Estimates for ideal, clean interfaces

Q: What does ML-estimated r²SCAN+rVV10 give for In (110) (I4/mmm) covered by W5Si3 (100) (I4/mcm)?
A: The interfacial work of separation is 2.25 J/m².

Q: What does ML-estimated r²SCAN+rVV10 give for Ta4AlC3 (0001) (P63/mmc) covered by Pd2Si (0001) (P-62m)?
A: The interfacial work of separation is 4.43 J/m².

Q: What does ML-estimated r²SCAN+rVV10 give for C2/c Cu6Sn5(001) on I4/mmm ZrH2(101)?
A: The interfacial work of separation is 1.83 J/m².

Task: estimate the ML-estimated r²SCAN+rVV10 result for Pm-3m CoGa(110) on P63/mmc Pt2B(10-10).
Answer: interfacial work of separation 3.37 J/m²